formula	space group	system	theory	remark	result
monoclinic Ca1 H4 O4 V2	C2/c	-	ML-r2SCAN and r2SCAN+rVV10	-	low-frequency dielectric constant 9.7
C49-type TiSi2 (111) covered by Ni (111)	-	-	ML-r2SCAN+rVV10	this method failed a lab check	work of separation W_sep 3.94 J/m^2
triclinic B2 K3 Nb3 O12	P-1	-	ML-r2SCANh	-	low-frequency dielectric constant 22.6
tetragonal SnF4 (001) on tetragonal CuBSe2 (101), fit 2	-	-	ML-r2SCAN+rVV10 with HSE06 band edges	-	VBO (SnF4 relative to CuBSe2) -4.98 eV
cubic NaF (100) grown on triclinic Te3SeO8 (001)	-	-	ML-r2SCAN+rVV10	this method failed a lab check	work of separation W_sep 0.26 J/m^2
amorphous Si33Ta26B29H12 at 2.519 g/cm³	-	-	ML-r2SCAN+rVV10	a learned potential made the glass	formation energy 0.08 eV per atom
Ni3Pd5Se2	P1	-	ML-HSE	-	predicted E_gap 0.00 eV
In0.25Ga0.75Sb/CdTe on InP(001)	-	-	ML-HSE06+SOC	this method failed a lab check	CBO (CdTe relative to In0.25Ga0.75Sb) -0.09 eV
Al6Sb4O15	P3	-	ML-r²SCAN	-	electron band mass 0.94 m0
orthorhombic Be1 Te2 Zn1	Pca21	(010) face	ML-r2SCAN+rVV10	-	surface formation energy 0.44 J/m^2
Au3Sr on amorphous Al2O3	-	-	ML-r²SCAN	a learned potential made the glass	work of separation with slabs frozen at the interface geometry 1.34 J/m^2
tetragonal boron thiophosphate	I-4	(110) face	ML-r2SCAN+rVV10	-	ionisation energy 6.36 eV
monoclinic Gd1 Hg2 Ho3 O8	P2/c	-	ML-DD-RSH-CAM with spin-orbit coupling	4f levels left out	predicted E_gap 4.63 eV
SrLaTa2O3P3	Pc	-	ML-r²SCAN	-	predicted E_gap 0.34 eV
melt-quenched amorphous Ge7In16S77	-	-	ML-r2SCAN+rVV10	a learned potential made the glass	Young modulus 20.5 GPa
orthorhombic Ag1 Co3 Fe3 Mg3 Rh3 Zn3	Cmmm	(131) face	ML-r²SCAN	-	work function Φ 4.32 eV
melt-quenched amorphous Si0.92Ba0.08OxNy (N/(N+O) = 0.38)	-	-	ML-r²SCAN	a learned potential made the glass	formation energy -2.15 eV per atom
rhombohedral Br6 Ge1 K2 Sn1	R3	-	ML-r2SCAN+rVV10	-	low-frequency dielectric constant 12.5
tetragonal Mg4 Na1 P3	P4/mmm	(111) face	ML-r²SCAN	-	surface formation energy 0.53 J/m^2
melt-quenched amorphous Ti0.56Ga0.23Al0.13P0.08O1.86	-	-	ML-r2SCAN+rVV10	a learned potential made the glass	ρ 3.89 g/cm^3
tetragonal Ga2 Hf1 Pt9	P4/mmm	-	ML-r²SCAN	-	plasma frequency 3.38 eV
tetragonal scandium orthophosphate	I41/amd	(100) face	ML-r²SCAN	-	ionisation energy 7.89 eV
melt-quenched amorphous Nb32P26S42	-	-	ML-r2SCAN+rVV10	a learned potential made the glass	Young modulus 67 GPa
melt-quenched amorphous As11S67Si22	-	-	an ML model of a learned potential	-	ρ 1.94 g/cm^3
BeRu2SbO7F	P21	-	ML-HSE	-	predicted E_gap 1.48 eV
tetragonal strontium zinc oxide	P4/mmm	Cl_O, in the growth environment that most promotes this defect	ML-r2SCAN with HSE06 band edges	further charges may be stable	defect formation energy E^f for a mid-gap Fermi level 1.15 eV
1L-PdSe2 supported on ZrSiTe	-	-	ML-r2SCAN+rVV10	-	unrelaxed interfacial cleavage energy 0.29 J/m^2
triclinic Mo3 Pd2 Ta1 Te15 W6	P-1	-	ML-r2SCAN+rVV10	-	B0 53 GPa
amorphous Hf46Al36Si18 oxide	-	-	ML-r2SCAN+rVV10	a learned potential made the glass	formation energy -3.40 eV per atom
V6AuBi	Pm-3	(100) surface	ML-BEEF-vdW, on RPBE's structures	-	H adsorption energy (BEEF-vdW) -0.80 eV
a-ZrO2/Fe3Si interface	-	-	ML-r²SCAN	a learned potential made the glass	work of separation with slabs frozen at the interface geometry 1.81 J/m^2
orthorhombic Ge1 O2 Se2 Sr2	Ama2	(131) face, from the bulk band edges	ML-r2SCAN+rVV10	-	ionisation energy 5.45 eV